Surrogate-model predictions

We ran ML-HSE06 on the C-La pair (C_O–La_Y) in cubic yttrium(III) oxide (space group Ia-3) and found that its complex binding energy (energy cost of separating the pair) for (C_O-La_Y) (q = +4) formed from C_O (q = +4) + La_Y (q = 0) is 0.27 eV. When the As-N pair (As_O–N_i) in polar orthorhombic hafnium dioxide (space group Pca21) is calculated with ML-HSE06, the complex binding energy (energy cost of separating the pair) for (As_O-N_i) (q = 0) formed from As_O (q = -1) + N_i (q = +1) is 1.36 eV.